| Crystal | Symmetry | Functional | Highest longitudinal phonon frequency at gamma [cm-1] |
|---|---|---|---|
| Zn4NF5 | Immm | ML-DFT (r2SCAN) | 677 |
| rhombohedral LiSc$_{2}$InS$_{4}$ | R$\bar{3}$m, rhombohedral | ML-DFT (r2SCAN) | 387 |
| triclinic TiFe$_{3}$O$_{8}$ | P1, triclinic | ML-r2SCAN+U | 834 |
| rhombohedral CdPdF$_{6}$ | R$\bar{3}$, rhombohedral | ML-DFT (r2SCAN) | 644 |
| TlIn3F12 | I4/m | ML-DFT (r2SCAN) | 569 |
| trigonal K$_{3}$LiP$_{2}$O$_{6}$F$_{2}$ | P$\bar{3}$m1, trigonal | ML-DFT (r2SCAN) | 1231 |
| monoclinic Ac$_{2}$NiSn$_{2}$O$_{8}$ | C2/m, monoclinic | ML-r2SCAN+U | 671 |
| Na3Al2(PO4)3 | Ia-3d | ML-DFT (r2SCAN) | 1170 |
| monoclinic Ca$_{4}$PoS$_{3}$ | P2/c, monoclinic | ML-DFT (r2SCAN) | 319 |
| orthorhombic LiBeBi | Pnma, orthorhombic | ML-r2SCAN+rVV10 | 470 |
| tetragonal RbMnCl$_{2}$F | P4/mmm, tetragonal | ML-r2SCAN+U | 439 |
| AgSc2O3F | P21/m | ML-r2SCAN+rVV10 | 754 |
| orthorhombic Ca$_{5}$Bi$_{6}$O$_{14}$ | Cmc2$_{1}$, orthorhombic | ML-DFT (r2SCAN) | 663 |
| monoclinic cesium tetrabromocadmate | P2$_{1}$/c, monoclinic | ML-r2SCAN+rVV10 | 205 |
| monoclinic CsTh$_{2}$(AsO$_{4}$)$_{3}$ | C2/c, monoclinic | ML-DFT (r2SCAN) | 950 |
| triclinic ZrV$_{3}$S$_{8}$ | P1, triclinic | ML-r2SCAN+U | 438 |
| triclinic LuSi$_{2}$BiO$_{7}$ | P$\bar{1}$, triclinic | ML-r2SCAN+rVV10 | 1105 |
| orthorhombic BaCaZnP$_{2}$ | Cmc2$_{1}$, orthorhombic | ML-r2SCAN+rVV10 | 331 |
| rhombohedral ZrPbO$_{4}$ | R3c, rhombohedral | ML-DFT (r2SCAN) | 690 |
| monoclinic Co$_{4}$Hg$_{4}$PNF$_{10}$ | P2$_{1}$/m, monoclinic | ML-DFT (r2SCAN) | 882 |
| cubic Cr$_{3}$B$_{7}$O$_{13}$Br | F$\bar{4}$3c, cubic | ML-r2SCAN+U | 1276 |
| orthorhombic Cs$_{2}$NpGe$_{2}$Te$_{3}$S$_{12}$ | F222, orthorhombic | ML-r2SCAN+rVV10 | 413 |
| rhombohedral RaCdO$_{2}$ | R$\bar{3}$m, rhombohedral | ML-DFT (r2SCAN) | 555 |